Output of a DFT surrogate for known or invented materials (not simulated directly)

When the orthorhombic Bi<sub>2</sub>SiO<sub>5</sub>(100)/orthorhombic CaB<sub>2</sub>O<sub>4</sub>(001) interface is calculated with ML-r2SCAN+rVV10 with HSE06 band edges, the ΔE<sub>v</sub> (Bi<sub>2</sub>SiO<sub>5</sub> relative to CaB<sub>2</sub>O<sub>4</sub>) is 0.13 eV.
We ran ML-DFT (r2SCAN) on RbBeCrS3 (Cmcm) and found that its predicted band gap E<sub>g</sub> is 1.60 eV.
We ran ML-r2SCAN with HSE06 band edges on N<sub>Te</sub> in Cu<sub>2</sub>Al<sub>2</sub>TeS<sub>3</sub> (#5) (growth conditions giving the lowest defect formation energy) (remark: further charges may be stable) and found that its E<sub>form</sub> (E<sub>F</sub> at midgap) is 1.93 eV.
When a (12-1) slab of SnH<sub>6</sub>C<sub>2</sub>OSF<sub>2</sub> (#2) is calculated with ML-r2SCAN+rVV10, the ionization energy is 6.06 eV.
When oxygen vacancy migration in strontium boroarsenate (#144) (ion charge: -2, path: the easiest) is calculated with ML-r2SCAN+rVV10 on a learned potential's paths, the migration energy ΔE<sub>m</sub> is 0.65 eV.
We ran ML-r2SCAN+rVV10 on CuAg2ScO6 (C2/c) and found that its effective mass of holes is 3.7 mₑ.
We ran ML-r2SCAN, quasi-harmonic to first order on MgTi2O5 (Cmcm) and found that its average linear CTE at 300 K (r2SCAN) is 6.9 ×10⁻⁶ K⁻¹.
When a film of RhIn on Ge(100) is calculated with ML-r2SCAN with HSE06 band edges (remark: this method failed a lab check), the E<sub>c</sub> − E<sub>F</sub> at the interface is 0.64 eV.
We ran ML-HSE06 + spin-orbit coupling on ZnIn<sub>3</sub>S<sub>4</sub> (#4) and found that its effective mass of electrons is 0.48 mₑ.
When Tb<sub>15</sub>Hf<sub>2</sub>Si<sub>6</sub>Ge<sub>7</sub> (#4) is calculated with ML-DFT (r2SCAN), the plasma frequency is 1.35 eV.
When Ba<sub>3</sub>BeS<sub>4</sub> (#65) (temperature: 300 K) is calculated with ML-r2SCAN+rVV10, the phonon thermal conductivity of the isotopically pure crystal is 1.79 W/m·K.
When P<sub>36</sub>Ge<sub>24</sub>Te<sub>21</sub>Se<sub>19</sub> glass is calculated with ML-r2SCAN with HSE06's shift (remark: a learned potential made the glass; this method failed a lab check), the predicted Tauc gap is 0.72 eV.